crystal  theory  remark  result
glassy Ga₀.₁₅Te₀.₁₆S₀.₆₉  ML-r2SCAN+D3  a learned potential made the glass  estimated gap without tail states 1.22 eV
glassy Ge₀.₂₃Sb₀.₂₄S₀.₅₃  ML-hybrid DFT (HSE06)  a learned potential made the glass  estimated gap without tail states 2.11 eV
glassy Si₀.₄₈Y₀.₄₂Al₀.₁O₁.₇₄  ML-DFT (r2SCAN)  a learned potential made the glass  estimated gap with tail states 4.65 eV
glassy Te₀.₄₅Y₀.₃Ta₀.₁₅Al₀.₁O₁.₈₇₅  ML-hybrid DFT (HSE06)  a learned potential made the glass  estimated gap with tail states 4.01 eV
glassy silicon lanthanum aluminum oxynitride (La/(Si+La+Al) = 0.21, Al/(Si+La+Al) = 0.07, N/(N+O) = 0.34)  ML-hybrid DFT (HSE06)  a learned potential made the glass  estimated gap with tail states 4.42 eV
glassy Ge₀.₀₆As₀.₂Sb₀.₀₈S₀.₆₆  ML-hybrid DFT (HSE06)  a learned potential made the glass  estimated gap without tail states 2.69 eV
glassy Ga₀.₁₁As₀.₀₇Se₀.₅₈S₀.₂₄  ML-hybrid DFT (HSE06)  a learned potential made the glass  estimated gap without tail states 2.00 eV
amorphous Sb18As11Te71  ML-hybrid DFT (HSE06)  a learned potential made the glass  estimated gap without tail states 1.13 eV
amorphous La53Si47 oxynitride with 39% N  ML-hybrid DFT (HSE06)  a learned potential made the glass  estimated gap with tail states 3.94 eV
amorphous As19Ge13S68  ML-r2SCAN+D3  a learned potential made the glass  estimated gap without tail states 2.34 eV
amorphous Si73Mg27 oxide  ML-hybrid DFT (HSE06)  a learned potential made the glass  estimated gap with tail states 5.57 eV
glassy Ge₀.₅₇Si₀.₀₆Se₀.₁₅S₀.₂₂  ML-hybrid DFT (HSE06)  a learned potential made the glass  estimated gap without tail states 1.69 eV
glassy Si₀.₅₃Al₀.₃₆La₀.₁₁O₁.₇₆₅  ML-hybrid DFT (HSE06)  a learned potential made the glass  estimated gap with tail states 5.62 eV
glassy Ga₀.₀₉Ge₀.₂₉Te₀.₆₂  ML-hybrid DFT (HSE06)  a learned potential made the glass  estimated gap without tail states 1.27 eV
amorphous Si13Ga15Te72  ML-hybrid DFT (HSE06)  a learned potential made the glass  estimated gap without tail states 1.46 eV
glassy Ge₀.₁₈S₀.₈₂  ML-r2SCAN+D3  a learned potential made the glass  estimated gap without tail states 2.47 eV
amorphous La53Al47 oxide  ML-DFT (r2SCAN)  a learned potential made the glass  estimated gap with tail states 4.03 eV
glassy Ga₀.₀₈Sb₀.₁₉Te₀.₇₃  ML-hybrid DFT (HSE06)  a learned potential made the glass  estimated gap without tail states 1.17 eV
glassy As₀.₂₉Te₀.₃₂Se₀.₃₉  ML-r2SCAN+D3  a learned potential made the glass  estimated gap without tail states 1.26 eV
glassy Si₀.₀₇Sb₀.₂₃Te₀.₃₉S₀.₃₁  ML-hybrid DFT (HSE06)  a learned potential made the glass  estimated gap without tail states 1.69 eV
glassy aluminum silicon oxynitride (Si/(Al+Si) = 0.25, N/(N+O) = 0.14)  ML-hybrid DFT (HSE06)  a learned potential made the glass  estimated gap with tail states 4.53 eV
amorphous Y58Si42 oxide  ML-hybrid DFT (HSE06)  a learned potential made the glass  estimated gap with tail states 5.58 eV
glassy Si₀.₆₂Sc₀.₂La₀.₁₈O₁.₈₁  ML-DFT (r2SCAN)  a learned potential made the glass  estimated gap with tail states 4.44 eV
glassy Ga₀.₁₄Ge₀.₄₅Se₀.₄₁  ML-r2SCAN+D3  a learned potential made the glass  estimated gap without tail states 1.41 eV
amorphous Se65Ta22Sc13 oxynitride with 18% N  ML-hybrid DFT (HSE06)  a learned potential made the glass  estimated gap with tail states 3.54 eV
glassy Ge₀.₄₃Si₀.₁₂Se₀.₂₈S₀.₁₇  ML-hybrid DFT (HSE06)  a learned potential made the glass  estimated gap without tail states 1.85 eV
glassy Ge₀.₁₈Si₀.₁₇Te₀.₂₆Se₀.₃₉  ML-r2SCAN+D3  a learned potential made the glass  estimated gap without tail states 1.45 eV
glassy Si₀.₆₈Y₀.₂₄Mg₀.₀₈O₁.₈  ML-hybrid DFT (HSE06)  a learned potential made the glass  estimated gap with tail states 5.81 eV
amorphous Si57Y29Al14 oxynitride with 36% N  ML-hybrid DFT (HSE06)  a learned potential made the glass  estimated gap with tail states 4.46 eV
amorphous Te48Si52  ML-r2SCAN+D3  a learned potential made the glass  estimated gap without tail states 1.36 eV
glassy silicon yttrium aluminum oxynitride (Y/(Si+Y+Al) = 0.28, Al/(Si+Y+Al) = 0.24, N/(N+O) = 0.08)  ML-hybrid DFT (HSE06)  a learned potential made the glass  estimated gap with tail states 5.03 eV
glassy Ge₀.₁₃As₀.₁₆Te₀.₃₇Se₀.₃₄  ML-hybrid DFT (HSE06)  a learned potential made the glass  estimated gap without tail states 1.70 eV